According to ML-r²SCAN, quasi-harmonic to first order, TiLi2 (Immm) has a mean linear thermal expansion coefficient at 300 K from r2SCAN of 24 ppm/K.

At the ML-r²SCAN+U level, K3Fe5(PO4)6 (C2/c) shows an average linear thermal expansion coefficient at 300 K of 8 ppm/K.

At the ML-r²SCAN level, La2TiO5 (Pnma) shows an average linear thermal expansion coefficient at 300 K of 8 ppm/K.

According to ML-r²SCAN, Mg2Ge2As3P (C2) has an average linear thermal expansion coefficient at 300 K of 5 ppm/K.

At the ML-r²SCAN, quasi-harmonic to first order level, NaSi16Ni17 (Pm-3m) shows a mean linear thermal expansion coefficient at 300 K from r2SCAN of 15 ppm/K.

According to ML-r²SCAN, Cs3Th6Te18Ir2S4 (Amm2) has an average linear thermal expansion coefficient at 300 K of 16 ppm/K.

At the ML-r²SCAN, quasi-harmonic to first order level, CaAl2O4 (R-3) shows a mean linear thermal expansion coefficient at 300 K from r2SCAN of 1 ppm/K.

At the ML-r²SCAN, quasi-harmonic to first order level, VW3 (Immm) shows a mean linear thermal expansion coefficient at 300 K from r2SCAN of 5 ppm/K.

According to ML-r²SCAN+U, NbCr2P2O11 (Pnma) has an average linear thermal expansion coefficient at 300 K of 4 ppm/K.

According to ML-r²SCAN, quasi-harmonic to first order, Co2AlB2 (I-43m) has a mean linear thermal expansion coefficient at 300 K from r2SCAN of 8 ppm/K.

According to ML-r²SCAN, quasi-harmonic to first order, Ta4VGe3 (I4/mcm) has a mean linear thermal expansion coefficient at 300 K from r2SCAN of 8 ppm/K.

According to ML-r²SCAN, quasi-harmonic to first order, Cu6Zn5Si (Cmmm) has a mean linear thermal expansion coefficient at 300 K from r2SCAN of 19 ppm/K.

According to ML-r²SCAN, quasi-harmonic to first order, TbFe6Ge4 (P-6m2) has a mean linear thermal expansion coefficient at 300 K from r2SCAN of 13 ppm/K.

According to ML-r²SCAN, quasi-harmonic to first order, Cr3Ni3Pd (Cmcm) has a mean linear thermal expansion coefficient at 300 K from r2SCAN of 12 ppm/K.

At the ML-r²SCAN level, Zr2MoO7 (Ccce) shows an average linear thermal expansion coefficient at 300 K of 3 ppm/K.

At the ML-r²SCAN, quasi-harmonic to first order level, Ba3SrAg (P21/m) shows a mean linear thermal expansion coefficient at 300 K from r2SCAN of 20 ppm/K.